Output of a DFT surrogate for known or invented materials (not simulated directly)

According to ML-DFT (r2SCAN), TaBe₆Nb₉Si₁₂Ni₂ in P4mm has an elastic constant C33 of 361 GPa.
At the ML-DFT (r2SCAN) level, Ac₃NiO₆ in P1̄ shows a density-of-states mass of conduction electrons of 7.6 m0.